Estimates for ideal, clean interfaces

crystal, method, remark, work of separation [J m-2]
Ta3Al2C(110)/NiS(11-20), ML-r2SCAN+rVV10, -, 3.7
Mo5Si3(110)/InBr(010), ML-r2SCAN+rVV10, this method failed a lab check: work of separation, 1.5
La(111)/PbF2(111), ML-r2SCAN+rVV10, this method failed a lab check: a work of adhesion's change between two substrates, 2.7
SiTe2(01-11)/BaMg2Bi2(10-11), ML-r2SCAN+rVV10, this method failed a lab check: work of separation, 0.3
Co2FeAl(110)/MnAl(001), ML-r2SCAN+rVV10, -, 4.1
HfSi2(001)/Cu(111), ML-r2SCAN+rVV10, -, 3
Cu(001)/SrMoO3(110), ML-r2SCAN+rVV10, "this method has passed no lab check, and failed one on pairs that react", 1.5
LaPb3(110)/TaB2(0001), ML-r2SCAN+rVV10, -, 2.5
TiO(001)/TiAl(001), ML-r2SCAN+rVV10, -, 3
Ba2CaWO6(110)/InGaAs2(100) [zincblende (110)], ML-r2SCAN+rVV10, -, 0.8
P6/mmm TiB2(10-11) on F-43m SiC(100), ML-r2SCAN+rVV10, this method failed a lab check: work of separation, 5.1
Sc5Ge3(10-10)/ZrOS(110), ML-r2SCAN+rVV10, this method failed a lab check: work of separation, 2.3
Ru(10-11)/Ni2Si(100), ML-r2SCAN+rVV10, -, 4.5
CaTiO3(001)/AlP(110), ML-r2SCAN+rVV10, -, 1.7
Ti3Se4(10-10)/Ta5Si3(101), ML-r2SCAN+rVV10, -, 2.3
Fm-3m SrCl2(110) on P4/nmm LaOF(100), ML-r2SCAN+rVV10, -, 0.7